amorphous Hf70Bi13Ge11Ti6 oxide
functional: ML-r²SCAN
remark: a learned potential made the glass
static relative permittivity: 19.0

Sc<sub>5</sub>Bi<sub>3</sub> intermetallic (space group I4/mcm)
functional: ML-r2SCAN+rVV10
predicted bandgap energy: 0.00 eV

WSi2 (space group Pnma), (001) surface
functional: ML-r²SCAN
adsorption energy of CO calculated with the r²SCAN functional: -1.85 eV

monolayer Bi2Se3 on Os(10-10)
functional: ML-r2SCAN+rVV10 with HSE06 band edges
remark: this method failed a lab check
n-type Schottky barrier: -0.41 eV

single-layer MoSi<sub>2</sub>N<sub>4</sub> supported on NbSe<sub>2</sub>
functional: ML-r2SCAN+rVV10 with HSE06 band edges
remark: this method failed a lab check
n-type Schottky barrier: 1.90 eV

Hf<sub>7</sub>H<sub>14</sub>C<sub>7</sub>S<sub>2</sub>N<sub>4</sub> (space group P-1), (110) slab
functional: ML-r2SCAN+rVV10
IP: 4.86 eV

LiTaO<sub>3</sub>(10−10) (lithium niobate type)–Na(110) interface
functional: ML-r2SCAN+rVV10 with HSE06 band edges
n-type Schottky barrier: 0.36 eV

amorphous Ge34Se35Te31
functional: ML-r2SCAN+rVV10
remark: a learned potential made the glass
E: 19.7 GPa

La4MnZnFe3Ir3 (space group R-3m), (10-11) surface
functional: ML-r²SCAN
electron work function: 2.65 eV

BiGa3O6 (space group Cmmm)
functional: ML-r²SCAN
shear modulus G: 68 GPa

Y2PdZn3Ge4 (space group P-4m2)
functional: ML-r²SCAN
K<sub>0</sub>: 94 GPa

PbTiO<sub>3</sub>/LaAl<sub>0.75</sub>Y<sub>0.25</sub>O<sub>3</sub> heterojunction on a (001) LaScO<sub>3</sub> substrate
functional: an ML model of a dielectric-dependent hybrid + spin-orbit coupling
remark: this method failed a lab check
conduction band offset (LaAl<sub>0.75</sub>Y<sub>0.25</sub>O<sub>3</sub> relative to PbTiO<sub>3</sub>): 2.75 eV

TaIr3 on InP(110)
functional: ML-r²SCAN
interface energy E<sub>int</sub>: 1.13 J/m²

Li<sub>2</sub>BePoTe<sub>4</sub> (space group I-4), (101) slab
functional: ML-r²SCAN
adsorption energy E<sub>ads</sub> of O at the r2SCAN level: 0.36 eV

glassy Hf<sub>31.2</sub>Si<sub>8.3</sub>O<sub>23.6</sub>N<sub>36.9</sub>
functional: ML-r2SCAN with HSE06's shift
remark: a learned potential made the glass; this method failed a lab check
predicted E<sub>g</sub> (Tauc): 3.31 eV

Pb2BiMoTe2Se3 (space group Pmmn)
functional: ML-r2SCAN+rVV10
remark: without LO-TO splitting
highest phonon wavenumber at q = 0 (without LO–TO splitting): 221 1/cm

CuGa3As2Te2 (space group P-4m2), Mg on Cu's site
functional: ML-HSE
remark: further charges may be stable
ε(0/+) − E<sub>v</sub>: 0.95 eV

Zr5Ge4 (space group Cmce), (100) surface
functional: an ML model of the study of adsorption in HSE06 (starting from r2SCAN's structures)
ΔE<sub>ads</sub>(CO) at the HSE06 level: -2.10 eV

K<sub>0.5</sub>Ag<sub>0.5</sub>Nb<sub>0.5</sub>Sb<sub>0.5</sub>O<sub>3</sub>/Y<sub>0.5</sub>Bi<sub>0.5</sub>ScO<sub>3</sub> heterojunction on a (001) BaHf<sub>0.25</sub>Ti<sub>0.75</sub>O<sub>3</sub> substrate
functional: an ML model of a dielectric-dependent hybrid + spin-orbit coupling
remark: this method failed a lab check
conduction band offset (Y<sub>0.5</sub>Bi<sub>0.5</sub>ScO<sub>3</sub> relative to K<sub>0.5</sub>Ag<sub>0.5</sub>Nb<sub>0.5</sub>Sb<sub>0.5</sub>O<sub>3</sub>): 1.03 eV

magnesium mercury rhodium sulfide (Mg<sub>8</sub>Hg<sub>3</sub>RhS<sub>12</sub>) (space group P1)
functional: ML-r²SCAN
predicted bandgap energy: 0.81 eV

Ta<sub>2</sub>AlC contact on Si(110), with interfacial Se
functional: ML-r2SCAN with HSE06 band edges
remark: this method failed a lab check
n-type Schottky barrier: 0.17 eV

In<sub>0.125</sub>Al<sub>0.375</sub>Ga<sub>0.5</sub>N/InAlN (12.5% In) heterojunction on a (0001) ZnO substrate
functional: ML-HSE06 + spin-orbit coupling
remark: this method failed a lab check
conduction band offset (In<sub>0.125</sub>Al<sub>0.875</sub>N relative to In<sub>0.125</sub>Al<sub>0.375</sub>Ga<sub>0.5</sub>N): 0.59 eV

GaAsSb (75% Sb)/Cd<sub>0.4375</sub>Mg<sub>0.5625</sub>S<sub>0.375</sub>Se<sub>0.625</sub> heterojunction on a (001) GaAs substrate
functional: ML-HSE06 + spin-orbit coupling
remark: this method failed a lab check
valence band offset (GaAs<sub>0.25</sub>Sb<sub>0.75</sub> relative to Cd<sub>0.4375</sub>Mg<sub>0.5625</sub>S<sub>0.375</sub>Se<sub>0.625</sub>): 2.23 eV

CrPdGeAs (space group Pmm2), (110) slab
functional: ML-RPBE
H adsorption energy (RPBE): -0.01 eV